Machine-learning estimates, not calculations

We ran ML-HSE on a scandium atom occupying a carbon lattice site adjacent to an oxygen interstitial in 3C-SiC (F-43m) and found that its association energy (Sc_C⁰ + O_i⁰ → (Sc_C-O_i)⁰, > 0 is attractive) is 1.32 eV.
We ran ML-HSE on Al on C's site next to Cu on C's site in C (Fd-3m) and found that its association energy (Al_C⁰ + Cu_C⁰ → (Al_C-Cu_C)⁰, > 0 is attractive) is 4.05 eV.
When As on N's site next to O on N's site in BN (F-43m) is calculated with ML-HSE, the association energy (neutral defects, > 0 is attractive) is 0.42 eV.
When a manganese atom occupying an aluminum lattice site adjacent to a manganese atom occupying an aluminum lattice site in wurtzite AlN (P63mc) is calculated with estimated HSE, the association energy (neutral defects, > 0 is attractive) is 0.52 eV.